Please note that all values here are machine-learned estimates of the indicated method's results, not actual calculations or measurements. Some random noise has been added.

Going by ML-estimated DFT-r2SCAN, the relaxed separation work (lower of the values for leaving the impurity on the film or on the substrate) for Bi(0001) on YB6(111) with hydrogen impurities at 6.1e14 cm⁻² where the two meet (remark: not checked against measurements) should be 0.2 J/m^2.
If you need the binding energy (positive means attraction) for neutral pair from neutral constituents for a defect pair of a substitutional As impurity at the Ge site and a substitutional Li impurity at the Ge site in zinc-blende GeSi (alloy with ordered site occupancy), ML-estimated DFT-HSE06 gives 1.3 eV.
The table lists the ML-estimated DFT-HSE06 binding energy (energy cost of separating the pair) for neutral pair from neutral constituents for Br on O's site next to interstitial Fe in α-quartz SiO2 (P3221) as -0.4 eV.
This section concerns Sn(100) deposited over 1.0e15 atoms/cm² of carbon on MoO2(010) (remark: not checked against measurements), whose separation energy per unit area (after relaxation, impurity kept on the side that minimizes the energy) in ML-estimated DFT-r2SCAN is 0.04 J/m^2.
What does ML-estimated r2SCAN+rVV10 give for the relaxed separation work (lower of the values for leaving the impurity on the film or on the substrate) of the Ir(111)/TiN(110) boundary decorated with 1.3e15 hydrogen atoms per square centimetre (remark: this method has passed no lab check, and failed one on pairs that react)? 2.1 J/m^2.
If you need the binding energy (isolated defects minus complex) for neutral defects for substitutional strontium on the tungsten site paired with a missing tungsten atom in 2H-WS2 (#194), ML-estimated DFT-HSE06 gives 1.4 eV.
For selenium on the Si sublattice where TiAl2 (relaxed from COD 1528043) meets Si(111) (remark: an idealized interface), the bulk-to-interface transfer energy (dopant energy at the best interface site minus that in the semiconductor) at the ML-estimated DFT-r2SCAN level of theory is -1.6 eV.
In the ML-estimated DFT-HSE06 description of Br on Si's site next to Se on Si's site in diamond cubic Si (Fd-3m), the binding energy of the complex for neutral defects (isolated defects minus complex) is about 2.1 eV.
The short answer is that the ML-estimated DFT-HSE06 association energy (neutral defects, energy released on pairing) for a vanadium interstitial paired with a Pt interstitial in GaP is 1.1 eV.
Density functional theory with ML-estimated DFT-r2SCAN puts the best-site segregation energy for an extra manganese atom between lattice sites placed at the Cu (fcc)-on-Si(110) interface (remark: an idealized interface) at -1.42 eV.
The ML-estimated DFT-r2SCAN functional places the impurity-modified work of separation for the Nb(110)/SnO2(100) stack with boron at 0.42 monolayer coverage between the layers (remark: not checked against measurements) at 2.2 J/m^2.
For a film of Pd(001) on W2C(111) with 3.1e14 atoms/cm² of chlorine at the interface (remark: this method has passed no lab check, and failed one on pairs that react), the ML-estimated r2SCAN+rVV10 interfacial work of separation (both surfaces relaxed, impurity retained by the one that binds it more strongly) is about 2.1 J/m^2.
The trap binding energy (last interstitial only, all species neutral, positive if trapped) that ML-estimated DFT-HSE06 assigns to the defect in α-germanium made by adding an extra tantalum atom between lattice sites to the TeV complex is 2.90 eV.
For polar orthorhombic hafnia-type ZrO2(210) coated with TiN(001), with an amount of chromium equivalent to 0.35 ML at the boundary (remark: this method failed a lab check: a work of adhesion's change between two substrates), the relaxed separation work at the ML-estimated r2SCAN+rVV10 level of theory is 1.8 J/m^2.
For a vacancy on the O sublattice neighboring substitutional Sc on the Cu site in cuprite (copper(I) oxide), the binding energy (positive if they attract) (between neutral defects) expected from ML-estimated DFT-HSE06 is 0.12 eV.
System: an interstitial molybdenum atom at the interface that Si(100) forms with LaGe (remark: an idealized interface); functional: ML-estimated DFT-r2SCAN; best-site segregation energy (interface minus semiconductor interior): -2.2 eV.
The ML-estimated DFT-HSE06 value of the interstitial trapping energy for Ge containing an extra ruthenium atom between lattice sites attached to a monovacancy with one Zn substituted in its first shell (remark: all defects neutral) is about 3.2 eV.
